{"formula": "trigonal La9Al3Cu2Pt2", "sg": "P-3m1, #164", "xc": "ML-r2SCAN", "plasma frequency [eV]": 2.2}
{"formula": "CaSn3 contact to Si (111), with In segregated at the interface", "xc": "ML-r²SCAN with HSE06 band edges", "remark": "this method failed a lab check", "electron barrier [eV]": 0.6}
{"formula": "Ca5Ge2O12", "sg": "C2/m", "case": "Ge and Ca on each other's sites, charge: 0", "xc": "ML-r2SCAN", "energy to exchange two nearby atoms [eV]": 3.2}
{"formula": "CaBiO(BO3)", "sg": "Pnma", "case": "(101) surface", "xc": "ML-r²SCAN+rVV10", "ionization energy [eV]": 5.7}